AlN(000-1) contacted by VNi₂ by ML-r²SCAN => interfacial energy γ 2.7 J/m²
DyCo2P2 (I4/mmm), (103) surface by ML-r²SCAN => work function Φ 4.0 eV
RaGa4O7 (Pnma) by ML-r2SCANh => high-frequency dielectric constant ε∞ 3.1
(010)-oriented NiH₄As₂O₈ surface (P-1, No. 2) by ML-r²SCAN => E_surf 0.4 J/m²